Estimated by a model fitted to DFT

| Formula | Method | Remark | Result |
|---|---|---|---|
| Cmcm Zr3AlN(010) on Pm-3m TbHg(110) | estimated r²SCAN+rVV10 | - | work of interfacial separation 2.97 J m-2 |
| cubic zirconium carbide (100) on an orthorhombic disilicon dinitride oxide (110) substrate | estimated r²SCAN+rVV10 | this method failed a lab check: work of separation | work of interfacial separation 1.72 J m-2 |
| orthorhombic Nb2B3(010) on a trigonal silver subfluoride (10-10) substrate | estimated r²SCAN+rVV10 | - | work of interfacial separation 3.13 J m-2 |
| ZrSi2-type hafnium digermanide (021) on a tetragonal CuAu(001) substrate | estimated r²SCAN+rVV10 | - | work of interfacial separation 2.85 J m-2 |
| cubic nickel monoaluminide (110) on a tetragonal digallium pentatelluride (121) substrate | estimated r²SCAN+rVV10 | this method failed a lab check: work of separation | work of interfacial separation 1.34 J m-2 |
| hexagonal Ta4AlC3(0001) on an A15 Nb3Au(100) substrate | estimated r²SCAN+rVV10 | - | work of interfacial separation 4.8 J m-2 |
| Cmcm BaPd(010) on C2/m CuAl(001) | estimated r²SCAN+rVV10 | - | work of interfacial separation 1.58 J m-2 |
| MoSi2-type OsAl2(101) on a hexagonal molybdenum disulfide (0001) substrate | estimated r²SCAN+rVV10 | - | work of interfacial separation 0.88 J m-2 |
| cubic gallium phosphide (110) on a monoclinic lanthanum tantalate (001) substrate | estimated r²SCAN+rVV10 | - | work of interfacial separation 0.85 J m-2 |
| cubic yttrium hexaboride (110) on a tetragonal silver gallium sulfide (101) substrate | estimated r²SCAN+rVV10 | this method failed a lab check: work of separation | work of interfacial separation 1.36 J m-2 |
| hexagonal PtSn(10-11) on a bcc niobium(100) substrate | estimated r²SCAN+rVV10 | - | work of interfacial separation 4.01 J m-2 |
| γ′-Cu3Al(001) on an orthorhombic Ru4Si3(001) substrate | estimated r²SCAN+rVV10 | - | work of interfacial separation 4.13 J m-2 |
| Pm-3m HfRu(100) on P63/mmc Tc(0001) | estimated r²SCAN+rVV10 | - | work of interfacial separation 4.73 J m-2 |
| Pm-3m Cu3Au(110) on P4/nmm SrHCl(001) | estimated r²SCAN+rVV10 | this method failed a lab check: work of separation | work of interfacial separation 0.46 J m-2 |
| hexagonal Ti2InN(0001) on a hexagonal Zr5Al3C(0001) substrate | estimated r²SCAN+rVV10 | - | work of interfacial separation 3.89 J m-2 |
| hexagonal Hf5Si3(10-11) on a fcc copper(100) substrate | estimated r²SCAN+rVV10 | - | work of interfacial separation 3.37 J m-2 |
| cubic Mo3Ga(110) on a cubic potassium hexachlorostannate (110) substrate | estimated r²SCAN+rVV10 | this method failed a lab check: work of separation | work of interfacial separation 1.78 J m-2 |
| monoclinic Ta2Te3(20-1) on a cubic MgPd(110) substrate | estimated r²SCAN+rVV10 | - | work of interfacial separation 1.02 J m-2 |
| titanium(0001) on N-terminated ditantalum nitride (0001) | estimated r²SCAN+rVV10 | this method has passed no lab check, and failed one on pairs that react | work of separation (WoS) 5.63 J m-2 |
| hafnium(0001) on zirconium nitride (001) | estimated r²SCAN+rVV10 | this method has passed no lab check, and failed one on pairs that react | work of separation (WoS) 2.93 J m-2 |
| tetragonal V3B2(201) on a monoclinic zirconium tritelluride (001) substrate | estimated r²SCAN+rVV10 | - | work of interfacial separation 1.86 J m-2 |
| orthorhombic Y3Ge5(011) on an orthorhombic silicon disulfide (110) substrate | estimated r²SCAN+rVV10 | this method failed a lab check: work of separation | work of interfacial separation 0.46 J m-2 |
| cubic YMg(110) on a delafossite PtCoO2(0001) substrate | estimated r²SCAN+rVV10 | - | work of interfacial separation 5.48 J m-2 |
| anti-ThCr2Si2-type Gd2BiO2(101) on an AlB2-type ThNi2(10-10) substrate | estimated r²SCAN+rVV10 | - | work of interfacial separation 2.18 J m-2 |
| titanium disilicide (010) [Cmcm] on a trigonal beryllium fluoride (01-11) substrate | estimated r²SCAN+rVV10 | this method failed a lab check: work of separation | work of interfacial separation 1 J m-2 |
| cubic MgPd(110) on a rhombohedral KSmS2(10-14) substrate | estimated r²SCAN+rVV10 | this method failed a lab check: work of separation | work of interfacial separation 0.87 J m-2 |
| Fm-3m Ca(110) on Fm-3m PaAs(100) | estimated r²SCAN+rVV10 | - | work of interfacial separation 1.18 J m-2 |
| Cmce Ga(111) on Fm-3m MgO(100) | estimated r²SCAN+rVV10 | this method failed a lab check: work of separation | work of interfacial separation 0.56 J m-2 |
| rhodium(001) on tantalum pentoxide (111) | estimated r²SCAN+rVV10 | this method failed a lab check: a work of adhesion's change between two substrates | work of separation (WoS) 1.4 J m-2 |
| Pmn21 Cu3PSe4(010) on I4/mcm SrS2(100) | estimated r²SCAN+rVV10 | - | work of interfacial separation 0.88 J m-2 |
| tetragonal molybdenum dioxide (100) on a rock-salt lanthanum bismuthide (100) substrate | estimated r²SCAN+rVV10 | - | work of interfacial separation 1.26 J m-2 |
| fcc palladium(110) on an ilmenite-type calcium stannate (10-14) substrate | estimated r²SCAN+rVV10 | this method failed a lab check: work of separation | work of interfacial separation 1.53 J m-2 |